Estimates from a network trained on simulations for materials that may not exist (not simulated directly)

At the ML-r²SCAN+rVV10 level, NaYHg₂GeTe₃S (space group P-1, no. 2) shows a formation enthalpy with spin-orbit coupling of -0.80 eV per atom.
At the ML-r2SCAN level, Ca₂InC (space group R-3m, no. 166) shows an rms electron group velocity at EF of 4.92 ×10⁵ m/s.
According to ML-r2SCAN, Sr₄Nd₂Ir₃O₁₄ (space group P-1, no. 2) has a single-crystal elastic constant C12 of 115 GPa.
According to ML-r2SCAN, RuCo₂Cu₆ (space group C2/m, no. 12) has a maximum ρλ over the transport axes of 17.6 ×10⁻¹⁶ Ω m².
According to ML-r2SCAN, Y₈C₃Se₄S (space group R-3m, no. 166) has an rms electron group velocity at EF of 6.12 ×10⁵ m/s.
At the ML-r2SCAN level, Ru5AgGa6 (space group Immm) shows an ε″(633 nm) of 15.8.
At the ML-r²SCAN+rVV10 level, Mn2VS3 (space group Cm) shows a Debye temperature from the mean phonon frequency of 407 K.
At the ML-r²SCAN+rVV10 level, S₁₄H₂₆N₄ (space group P-1, no. 2) shows an E-modulus of 13.7 GPa.
According to ML-r2SCAN, HfNi₄As₂ (space group P4₂/mnm, no. 136) has an absorptive part of the interband relative permittivity at 2 eV of 13.7.
According to ML-r2SCAN, Ce2In13AgPd2Pt3 (space group P4mm) has a DOS at EF of 0.418 per eV per atom.
According to ML-r2SCAN, BaCa3Ga2 (space group P4/nmm) has an absorptive part of the interband relative permittivity at 3 eV of 5.14.
According to ML-r2SCAN, Li₂AgPS₄ (space group I-4, no. 82) has an E-modulus of 40.7 GPa.
At the ML-r2SCAN level, Li₂NiO₂ (space group C2/m, no. 12) shows a molecular-field ordering temperature of 94 K.
At the ML-r2SCAN level, Ca4Ga4Ag2GeS9 (space group Pmn21) shows a F_vib(200 K) of 10.9 meV/atom.
At the ML-r²SCAN and r²SCAN+rVV10 level, Sr16Cd3HgSe20 (space group Pbcn) shows an electronic polarizability of 85 Å³ per formula unit.
At the ML-r²SCAN+rVV10 level, La2GeBi5 (space group Cmmm) shows a predicted fundamental gap including spin–orbit effects of 0.00 eV.